I4/mmm Cs2HgO2(101) on Pm-3m BaSnO3(100)
functional: ML-r2SCAN+rVV10 with HSE06 band edges
valence-band offset (Cs₂HgO₂ minus BaSnO₃): 0.06 eV